# Learned estimates of DFT results for possibly hypothetical materials

orthorhombic MgSiN2(010) on rhombohedral Ga2O3(01-12) / ML-r²SCAN+rVV10 with HSE06 band edges / valence offset (film less substrate) 0.99 eV
tetragonal AgAlS2(101) on cubic SnF3(100) / ML-r²SCAN+rVV10 with HSE06 band edges / valence offset (film less substrate) 1.67 eV
cubic NaBr(100) on tetragonal BaTiO3(100) / ML-r²SCAN+rVV10 with HSE06 band edges / valence offset (film less substrate) 0.88 eV
cubic RbCl(110) on orthorhombic RuSb2(010), coincidence cell 2 / ML-r²SCAN+rVV10 with HSE06 band edges / valence offset (film less substrate) -2.95 eV